Output of a DFT surrogate for possibly hypothetical materials (not simulated directly).

Task: estimate the ML-r2SCAN+rVV10 result for amorphous Si–Al–B–O–N (19.4 at.% Si, 11.8 at.% Al, 6.9 at.% B, 52 at.% O and 9.9 at.% N) (remark: a learned potential made the glass).
Answer: Young's modulus 94 GPa

Task: estimate the ML-r2SCAN+U result for Fe<sub>3</sub>Sb<sub>7</sub>O<sub>14</sub>Br<sub>2</sub> (R3, no. 146).
Answer: hole mass 3.7 m_e

Task: estimate the ML-r²SCAN result for HfGe2 on SiGe(001).
Answer: interface energy 0.97 J/m²

Q: What does ML-r2SCAN+rVV10 with HSE06 band edges give for the hexagonal NbAu<sub>2</sub>(10-11)/rhombohedral Bi<sub>2</sub>Te<sub>3</sub>(0001) interface (remark: this method failed a lab check)?
A: The electron barrier is -0.66 eV.